Wherever a method is named below, the value is a machine-learned estimate of what it would give, not a calculation or measurement. Some random noise has been added.

For the pair binding energy (neutral charge states, negative if unbound) for the nearest-neighbour configuration of one Fe atom in an interstitial position and one Nb atom in an interstitial position in GaSb (F-43m), the ML-HSE06 value is about 2.37 eV.
Q: What is the ML-r2SCAN solute segregation energy (energy with the dopant at its preferred interface site less that with it in the semiconductor) for Ta5Si3 on Si(111) with B on the Si sublattice at the interface (remark: an idealized interface)? A: -0.7 eV.
We report the ML-HSE06 interstitial-to-cluster binding energy for silicon containing Na at an interstitial site attached to a vacancy decorated with four Al on adjacent substitutional sites (remark: all defects neutral) as about 1.7 eV.
For reference, the ML-r2SCAN+rVV10 work of separation (relaxed, with the impurity staying on whichever surface gives the lower energy) for Ag(111) on MoB(110) (α-MoB structure) with 2/3 ML of Ti trapped beneath the film (remark: this method has passed no lab check, and failed one on pairs that react) is 2.8 J/m2.
